{"compound": "GeMgMnF7", "space_group": "P21/c", "system": "(12-1) surface, from the bulk band edges", "method": "ML-HSE06", "E_vac − E_VBM [eV]": 7.9}
{"compound": "gallia (Ga2O3)", "space_group": "R-3c", "system": "(01-12) surface, from the bulk band edges", "method": "ML-HSE06", "E_vac − E_VBM [eV]": 8.0}
{"compound": "Gd3NbO7 (100)", "space_group": "Pc", "system": "from the bulk band edges", "method": "ML-HSE06", "E_vac − E_VBM [eV]": 5.8}
{"compound": "strontium monoaluminate (SrAl2O4)", "space_group": "Fd-3m", "system": "(110) surface, from the bulk band edges", "method": "ML-r2SCAN", "E_vac − E_VBM [eV]": 4.9}
{"compound": "Be6Po3Te11Pt2Pb6 (001)", "space_group": "P2_1", "system": "from the bulk band edges", "method": "ML-r2SCAN", "E_vac − E_VBM [eV]": 4.6}
{"compound": "LiH2NO4", "space_group": "Pna21", "system": "(010) surface, from the bulk band edges", "method": "ML-HSE06", "E_vac − E_VBM [eV]": 8.6}
{"compound": "Nb3Br7Cl (11-20)", "space_group": "P3m1", "system": "from the bulk band edges", "method": "ML-r²SCAN+rVV10", "E_vac − E_VBM [eV]": 5.3}
{"compound": "Na2Mo3Se4", "space_group": "P-1", "system": "(100) surface, from the bulk band edges", "method": "ML-r²SCAN+rVV10", "E_vac − E_VBM [eV]": 3.6}
{"compound": "Ba4Mn3O10 (001)", "space_group": "Cmce", "system": "from the bulk band edges", "method": "ML-r²SCAN+U", "E_vac − E_VBM [eV]": 5.8}
{"compound": "In6MoO12 (11-20)", "space_group": "R-3", "system": "from the bulk band edges", "method": "ML-HSE06", "E_vac − E_VBM [eV]": 6.7}
{"compound": "Ba3Ca4O7 (001)", "space_group": "Immm", "system": "from the bulk band edges", "method": "ML-r2SCAN", "E_vac − E_VBM [eV]": 3.0}
{"compound": "InFeSb2S4O4", "space_group": "I-4m2", "system": "(100) surface, from the bulk band edges", "method": "ML-HSE06", "E_vac − E_VBM [eV]": 6.6}
{"compound": "Ba6SnRu2O12Cl2 (0001)", "space_group": "P-3m1", "system": "from the bulk band edges", "method": "ML-HSE06", "E_vac − E_VBM [eV]": 5.6}
{"compound": "Sr2Zn3SeS4 (110)", "space_group": "I-4m2", "system": "from the bulk band edges", "method": "ML-r2SCAN", "E_vac − E_VBM [eV]": 5.2}
{"compound": "Li2Ge2S5 (001)", "space_group": "Pmm2", "system": "from the bulk band edges", "method": "ML-r2SCAN", "E_vac − E_VBM [eV]": 5.5}
{"compound": "Cs2ZnF4 (010)", "space_group": "Pna2_1", "system": "from the bulk band edges", "method": "ML-r²SCAN+rVV10", "E_vac − E_VBM [eV]": 6.2}